Estimates, from a fitted model

For each compound: ML-estimated energy gap [eV]; ML-estimated formation enthalpy [eV/at.]; ML-estimated shear modulus [GPa]; ML-estimated low-frequency dielectric constant
Cu2WSe2.4S1.6 [#121]: 1.84, -0.43, 18, 7.5
Hg4MoO16W3: 3.47, -1.62, 27, 14.3
Li2Ni3O12S4: 3.92, -1.53, 34, 6.5
Fe0.97Al0.03AgO2: 1.87, -1.19, 41, 14.3
Ag2BiCdKO7: 1.59, -0.80, 24, 12.6
CuO6RuSr2: 0.72, -1.95, 44, 21.8
Al2BaGeO6: 5.44, -3.06, 58, 9.8
H4LiN2Rb: 3.66, -0.40, 14, 6.8
GaHS2: 3.92, -0.68, 20, 7.3
CsPbBr1.4Cl1.6: 2.63, -1.56, 8, 25.3
AgAl5Te8: 1.92, -0.56, 18, 9.5
Tl6Cd(TeO5)2: 2.57, -1.02, 20, 21.2
Ag7Ge2K6Nb3S18: 2.05, -0.86, 13, 10.4
ClFe4I3O4: 1.93, -1.16, 19, 9.0
RbBe2AuO3F2: 3.07, -2.22, 26, 5.8
Ba0.1CrO4Sr1.9: 0.46, -2.86, 65, 25.1